Surrogate-model predictions for real and hypothetical materials (not calculations).

When amorphous 51.1MgO-24.5SrO-18.1BaO-6.4La2O3 (mol%) is calculated with ML-r2SCAN+rVV10 (remark: a learned potential made the glass), the mass density (ρ) is 4.44 g/cm^3.
When the iridium(111)/1L α-In2Se3 (tetrahedral indium down) contact is calculated with ML-r2SCAN+rVV10, the ideal work of separation (unrelaxed) is 0.91 J m-2.